Rough figures, taken from calculations and perturbed at random

At the approximate HSE06 level, a N_O substitution in anatase TiO2 (remark: the host may rearrange around N_O(+7); N_O(+7) may not be converged) shows a transition level below conduction band (+7/+5) of 2.08 eV.

At the approximate HSE06 level, N migration by the vacancy mechanism in SiC (space group P63mc) (4H, on Si's site, paired with a vacancy of Si, charge +1) (remark: In r2SCAN a form with the empty site further from the guest, or the host further rearranged, lies up to 0.9 eV below the lowest compact form; In r2SCAN the search met a form with two or more host atoms on other elements' sites, 7.3 eV under the path's top; The program warned of excitonic_instability at the lowest form or on the highest hop, so an electronic state may not be the lowest; At the highest saddle the closed shell isn't the lowest electronic state) shows a migration barrier (within the (0 0 1) plane) of 7.07 eV.

According to approximate r2SCAN, interstitial Ga atoms [+1] in ZrO2 (monoclinic) has a long-range migration barrier (along [1 0 1]) of 2.58 eV.

At the approximate HSE06 level, substitutional Sr on the Hf sublattice paired with a V_O vacancy in monoclinic HfO2 shows an energy lowering upon pairing, Sr_Hf(-2) + v_O(+2) → Sr_Hf–v_O(0) of 1.95 eV.

According to approximate HSE06, the Be_Al-V_Al complex in wurtzite AlN (space group P63mc) (remark: Be_Al–v_Al(-4) may not be converged; Be_Al–v_Al can rearrange into a lower defect; v_Al can rearrange into a lower defect) has a binding energy (positive if they attract) (Be_Al(-1) + v_Al(-3) → Be_Al–v_Al(-4)) of -1.06 eV.

According to approximate HSE06, Hf on Si's site next to Zr on Si's site in alpha-quartz SiO2 has an energy gain upon Hf_Si(0) + Zr_Si(-1) → Hf_Si–Zr_Si(-1) of -0.21 eV.

According to approximate HSE06, a single Ti atom replacing Hf immediately neighbouring Ga on the Hf sublattice in HfZrO4 (space group Pc) (an ordered alloy) (remark: the host may rearrange around Ga_Hf–Ti_Hf(+1); the host may rearrange around Ga_Hf–Ti_Hf(+2)) has an energy of the +2/+1 transition above the valence band top of -0.05 eV.

At the approximate r2SCAN level, Au migration by the vacancy mechanism in Ta (space group Im-3m) (bcc, on Ta's site, paired with a vacancy of Ta) shows an activation energy for migration (in all three dimensions) of 1.46 eV.

According to approximate r2SCAN, vacancy-mediated S_Si (V_Si partner) carrying total charge 0 in Si (space group Fd-3m) (diamond-cubic) (remark: By r2SCAN's final energies the form with 2 unpaired electrons is 0.03 eV lower, but its own barrier failed a test; By HSE06's final energies the form with 2 unpaired electrons is 0.12 eV lower, but its own barrier failed a test) has a hopping barrier for long-range diffusion (in all three dimensions) of 2.17 eV.

At the approximate HSE06 level, the V_Zn-V_Zn complex in crystalline InGaZnO4, with Ga and Zn ordered in rows (remark: v_Zn–v_Zn can rearrange into a lower defect; the host may rearrange around v_Zn(+1); a lower state of v_Zn(+1) may be missing) shows a binding energy (positive if they attract) (v_Zn(-2) + v_Zn(+1) → v_Zn–v_Zn(-1)) of 1.59 eV.

According to approximate r2SCAN, Zr_Pt with a neighbouring V_Pt in Pt (fcc) has a migration barrier (in all three dimensions) of 1.53 eV.

At the approximate HSE06 level, one Ti atom in place of a host Al atom as a nearest neighbour of Ca substituting for Al in alpha-Al2O3 shows a location of ε(-1/-2) above the valence band edge of 6.83 eV.

At the approximate HSE06 level, zinc substituting for gallium paired with a Li_i interstitial in monoclinic Ga2O3 shows a complex binding energy for total charge +2 of 0.03 eV.

At the approximate HSE06 level, the first-neighbour pair formed by the Ti-on-Mg substitution and Al at a site normally held by Mg in rock-salt MgO shows a binding energy (positive if they attract) (Al_Mg(+1) + Ti_Mg(+2) → Al_Mg–Ti_Mg(+3)) of -0.46 eV.

At the approximate r2SCAN level, Sb in interstitial configuration in charge state +1 in SiGe (space group F-43m) (ordered zinc-blende) (remark: In r2SCAN a form with the displaced host atom further from the guest, or the host further rearranged, lies up to 0.2 eV below the lowest compact form; In r2SCAN the search met a form with two or more host atoms on other elements' sites, 1.3 eV under the path's top) shows a hopping barrier for long-range diffusion (in all three dimensions) of 1.29 eV.

According to approximate HSE06, the Si-on-B substitution next to substitutional N on the B site in h-BN (space group P63/mmc) (remark: N_B(+2) may not be converged) has a complex binding energy with E_F at the valence band's top of -1.42 eV.